# ML estimates for possibly hypothetical materials (not calculations)

rhombohedral ordered Hg0.5Cd0.5O [R-3m], substitutional N impurity at the O site (N_O) by ML-r2SCAN with HSE06 band edges (remark: further charges may be stable) -> transition level ε(0/−) measured from the VBM 1.6 eV
Nb2S9 [P-1], C on S's site by ML-r2SCAN+rVV10 with HSE06 band edges (remark: further charges may be stable) -> transition level ε(0/−) measured from the VBM 1.1 eV
tetragonal Cu2ZnSnS4 (copper zinc tin sulfide) [I-4], substitutional Mn impurity at the Sn site (Mn_Sn) by ML-HSE06 (remark: further charges may be stable) -> transition level ε(0/−) measured from the VBM 0.4 eV
monoclinic AlCuTeS [Cc], S vacancy (V_S) by ML-r2SCAN with HSE06 band edges (remark: further charges may be stable) -> transition level ε(0/−) measured from the VBM 1.6 eV
triclinic In3AsSe6 [P-1], substitutional N impurity at the Se site (N_Se) by ML-HSE06 (remark: further charges may be stable) -> transition level ε(0/−) measured from the VBM 0.2 eV
Ag2CdGeSe4 [I-42m], Ni on Ge's site by ML-HSE06 (remark: further charges may be stable) -> transition level ε(0/−) measured from the VBM 0.2 eV
orthorhombic Li3BrCl2 [Fdd2], substitutional Na impurity at the Br site (Na_Br) by ML-r2SCAN with HSE06 band edges (remark: further charges may be stable) -> transition level ε(0/−) measured from the VBM 5.7 eV
Be7Cd10Hg2Te14Se5 [P3m1], Ni on Cd's site by ML-r2SCAN+rVV10 with HSE06 band edges (remark: further charges may be stable) -> transition level ε(0/−) measured from the VBM 0.8 eV
orthorhombic SiP [Cmc2_1], substitutional Ge impurity at the P site (Ge_P) by ML-HSE06 (remark: further charges may be stable) -> transition level ε(0/−) measured from the VBM 0.5 eV
Mg3CdTe4 [C2221], Li on Mg's site by ML-HSE06 (remark: further charges may be stable) -> transition level ε(0/−) measured from the VBM 0.4 eV
monoclinic GaNbO4 (gallium niobium oxide) [P2/c], Nb vacancy (V_Nb) by ML-r2SCAN with HSE06 band edges (remark: further charges may be stable) -> transition level ε(0/−) measured from the VBM 2.1 eV
monoclinic BaAsSe3 [P2_1/c], substitutional N impurity at the Se site (N_Se) by ML-DD-RSH-CAM (remark: further charges may be stable) -> transition level ε(0/−) measured from the VBM 1.3 eV
orthorhombic Mg8B5N10I [Imma], substitutional C impurity at the N site (C_N) by ML-r2SCAN with HSE06 band edges (remark: further charges may be stable) -> transition level ε(0/−) measured from the VBM 2.2 eV
orthorhombic ordered Mg0.5Zn0.5Se [Pmn2_1], substitutional Fe impurity at the Mg site (Fe_Mg) by ML-r2SCAN+rVV10 with HSE06 band edges (remark: further charges may be stable) -> transition level ε(0/−) measured from the VBM 2.9 eV
rhombohedral SrGeGa2O6 [R-3], O vacancy (V_O) by ML-r2SCAN with HSE06 band edges (remark: further charges may be stable) -> transition level ε(0/−) measured from the VBM 5.1 eV
triclinic Ba3Sb2O18P4 [P-1], H at an interstitial site (H_i) by ML-r2SCAN with HSE06 band edges (remark: further charges may be stable) -> transition level ε(0/−) measured from the VBM 3.8 eV